These calculated values have been blurred a little, so none is exact

compound  symmetry  case  method  remark  result
SiGe  F-43m  P migration by the interstitial mechanism, ordered zinc-blende, charge -1  approximate r2SCAN  -  migration enthalpy (in all three dimensions) 1.17 eV
wurtzite ZnO  -  interstitial Al atoms carrying total charge +3  approximate r2SCAN  In r2SCAN a form with the displaced host atom further from the guest, or the host further rearranged, lies up to 0.3 eV below the lowest compact form  migration barrier (within the (0 0 1) plane) 1.49 eV